These calculated values have been blurred a little, so none is exact.

Note on a carbon substitutional on oxygen paired with a tantalum substitutional on hafnium in HfZrO4 (Pc, No. 7, long-range-ordered alloy): E_rel (lowest found at r = 4.2 Å, q = -1, zero at the nearest pair) with approximate DFT (r2SCAN) is 0.83 eV.
For a solid solution of bismuth in molybdenum at a temperature of 450 K, the grain boundary segregation free energy expected from approximate DFT (r2SCAN) is -1.6 eV.
The short answer is that the approximate hybrid DFT (HSE06) complex binding energy for EF at the CBM (positive = bound) for an oxygen substitutional on phosphorus paired with a silicon substitutional on indium in InP is 1.14 eV.
Evaluating the energy of the highest saddle point for an impurity jump for diffusion of oxygen-site sulfur via oxygen vacancies in bixbyite In2O3 (Ia-3, No. 206, 2+ charge state) with approximate DFT (r2SCAN) gives 2.16 eV.
If approximate hybrid DFT (HSE06) is used for a lithium substitutional on gallium paired with a sulfur substitutional on oxygen in β-Ga2O3 (remark: Li_Ga–S_O(+4) has rearranged away from the named sites), the resulting complex binding energy for EF at midgap (positive = bound) is 2.1 eV.
The table lists the approximate PBE0 complex binding energy for C_O (q = +4) + Lu_Hf (q = -1) -> (C_O-Lu_Hf) (q = +3) (positive = bound) for C on O's site next to Lu on Hf's site in monoclinic HfO2 (P21/c) as 1.0 eV.
Question: For the S-on-Ge defect in atomic layer 3 (site 6, next to 1 Ge and 3 Si atoms) of the Si0.5Ge0.5/amorphous Ti0.50(Si,Ge)0.50 junction, wide sample 7, what is the electron Schottky barrier shift ΔφBn in approximate r²SCAN (VASP, relaxed, force limit: 0.01)? Answer: about -0.1 eV.
For diffusion of germanium-site scandium via germanium vacancies in rutile GeO2 (P42/mnm, No. 136, 5- charge state) (remark: The guest and the vacancy have formal charges of one sign, so they may repel, and be kept together only by the definition), the approximate hybrid DFT (HSE06) energy of the highest saddle point for an impurity jump is 2.7 eV.
Note on an aluminum vacancy in α-Al2O3 (R-3c, No. 167) (remark: v_Al can rearrange into a lower defect): trap level Et − Ev (3-/2-) with approximate hybrid DFT (HSE06) is about 1.4 eV.
The approximate hybrid DFT (HSE06) result for the metastable trap level Et − Ev (0/+) of a carbon substitutional on oxygen paired with a carbon substitutional on oxygen in α-quartz SiO2 is about 2.24 eV.
For interstitial cobalt diffusion in ZnO (2+ charge state, unpaired electrons: 3), approximate DFT (r2SCAN) gives the upper-bound estimate of the three-dimensional migration energy barrier as about 0.91 eV.
The trap depth Ec − Et (3+/5+) for a carbon substitutional on oxygen paired with a gallium substitutional on hafnium in HfZrO4 (Pc, No. 7, long-range-ordered alloy) (remark: the host may rearrange around C_O–Ga_Hf(+5); C_O–Ga_Hf(+5) may not be converged), according to approximate hybrid DFT (HSE06), is about 2.85 eV.
At the approximate hybrid DFT (HSE06) level, the 3D migration barrier for diffusion of silicon-site tin via silicon vacancies in 3C-SiC (F-43m, No. 216, 1+ charge state, unpaired electrons: 1) is 8.28 eV.
In the case of an arsenic substitutional on nitrogen paired with a scandium substitutional on gallium in GaN, the complex binding energy for As_N (q = +1) + Sc_Ga (q = 0) -> (As_N-Sc_Ga) (q = +1) (positive = bound) from approximate hybrid DFT (HSE06) is 0.2 eV.
For a silicon-on-nitrogen antisite defect paired with a titanium substitutional on silicon in β-Si3N4, we find the approximate hybrid DFT (HSE06) trap depth Ec − Et (2-/0) to be 1.55 eV.
Estimated ΔE_seg (Si0.75Ge0.25 bulk → interface) for substitutional Bi on Ge or Si sites at the Si0.75Ge0.25/Si(110) interface (1.19×10¹⁴ cm⁻²) (remark: the alloy is an ordered stand-in) (approximate DFT (r2SCAN)): -0.04 eV.
Estimated trap level Et − Ev (+/2+) for Hf on La's site next to a vacancy of O in hexagonal La2O3 (P-3m1) (approximate DFT (r2SCAN)): about 3.58 eV.
This section concerns Cl in an interfacial interstitial site of the GaAs/Ge(001) heterostructure (1.55×10¹⁴ cm⁻²) (remark: another sort of site lies lower), whose segregation energy relative to bulk germanium in approximate hybrid DFT (HSE06) is about -0.16 eV.
